Machine-learning estimates, not calculations

ML-predicted HSE06 gives Be substituting for Al and the Na-on-Al substitution side by side in wurtzite AlN (remark: shallow levels aren't counted) a ε(+1/0) above the valence band maximum of 0.48 eV.

ML-estimated HSE06 predicts that the Fe_Hf-C_i pair in Hf0.5Zr0.5O2 in hafnia's polar orthorhombic form, with Hf and Zr in alternate (001) planes (remark: shallow levels aren't counted) has a transition level above valence band (+2/-1) of 3.53 eV.

ML-estimated r2SCAN predicts that mobile interstitial Sn carrying total charge +1 in SiC (3C) has a kinetic barrier to long-range diffusion of 2.88 eV.

ML-predicted HSE06 gives Sb on Si's site next to interstitial Na in diamond cubic Si an energy released by the reaction Sb_Si(+1) + Na_i(+1) → Sb_Si–Na_i(+2) of -0.39 eV.

ML-predicted HSE06 gives the Zn_Ga-Ni_i complex in zinc-blende GaSb (space group F-43m) a binding energy evaluated at the conduction band's bottom of 0.12 eV.

estimated HSE06 predicts that O at an interstitial site adjacent to substitutional Re on the Si site in low quartz (SiO2) has an energy released by the reaction Re_Si(0) + O_i(-1) → Re_Si–O_i(-1) of 3.64 eV.

surrogate HSE06 gives one As atom in place of a host Ga atom and an extra Ga atom between lattice sites on neighbouring sites in monoclinic Ga2O3 a complex binding energy with E_F at mid-gap of -0.69 eV.

surrogate HSE06 predicts that Cd on the Hf site next to K substituting for Hf in monoclinic HfO2 has a neutral binding energy of 1.36 eV.

ML-predicted HSE06 gives interstitial Li as a nearest neighbour of the P-on-In substitution in zinc-blende InP a E_B (neutral) of 0.46 eV.

ML-predicted HSE06 predicts that one Ga atom in place of a host N atom and As on the N sublattice on neighbouring sites in wurtzite GaN (remark: shallow levels aren't counted) has a ε(0/-1) referenced to the valence band edge of 2.68 eV.

estimated HSE06 gives the P_Al-S_O complex in theta-Al2O3 a binding energy associated with P_Al(-2) + S_O(0) → P_Al–S_O(-2) of 1.07 eV.

estimated HSE06 gives a nearest-neighbor pair of a Co_i interstitial and a vacant C site in cubic diamond (C) (remark: shallow levels aren't counted) a +1/0 level, VBM-referenced of 0.63 eV.

ML-predicted HSE06 gives a nearest-neighbor pair of an extra, interstitial O atom and a C_Zr substitution in monoclinic ZrO2 (space group P21/c) an energy released by the reaction C_Zr(0) + O_i(+1) → C_Zr–O_i(+1) of 1.26 eV.

ML-predicted HSE06 predicts that substitutional Mn on the Si site in the first coordination shell of F at a site normally held by O in hafnon (HfSiO4) (remark: shallow levels aren't counted) has an energy of the -3/-4 transition above the valence band top of 7.02 eV.

ML-predicted HSE06 predicts that a nearest-neighbor pair of In on the La site and Ca on the La site in hexagonal La2O3 (space group P-3m1) has a binding energy of the neutral pair of 0.27 eV.

ML-estimated HSE06 predicts that the nearest-neighbour pair of the P_O substitutional defect and Ca substituting for Zn in zincite (ZnO) has a binding energy with the Fermi level at mid-gap of -0.11 eV.

estimated HSE06 gives the 1NN complex of Cl substituting for O with an extra H atom between lattice sites in rutile TiO2 (space group P42/mnm) a binding energy (positive if they attract) (between neutral defects) of -0.06 eV.